{"formula": "monoclinic BaSr2Se3O12", "sg": "P2", "xc": "ML-r²SCAN", "conduction-band effective mass [m_e]": 0.61}
{"formula": "tetragonal Hf2Ta2Rh", "sg": "I4/mmm", "xc": "ML-r²SCAN", "shear modulus μ [GPa]": 64}
{"formula": "Zr2Si on top of diamond(111)", "xc": "ML-r²SCAN", "interface energy [J m⁻²]": 3.09}
{"formula": "Ca3Pd4Ga7", "sg": "C2/m", "case": "(100) surface", "xc": "ML-r2SCAN+rVV10", "surface energy per unit area [J m⁻²]": 1.15}
{"formula": "cubic ordered Mg0.5Zn0.5", "sg": "Pm-3m", "case": "(110) surface plane", "xc": "an ML model of the study of adsorption in HSE06+D4 (starting from r2SCAN's structures)", "N* adsorption energy ΔE_ads (hybrid DFT, HSE06+D4) [eV]": 0.01}
{"formula": "tetragonal Na11Ir4O24", "sg": "I4_1/a", "xc": "ML-r²SCAN", "bulk elastic modulus [GPa]": 49.2}
{"formula": "SiLa deposited on HfO2", "xc": "ML-r²SCAN", "remark": "a learned potential made the glass", "rigid work of separation [J m⁻²]": 2.67}
{"formula": "CuSeO3", "sg": "P21/c", "xc": "ML-r²SCAN", "static dielectric constant": 7.8}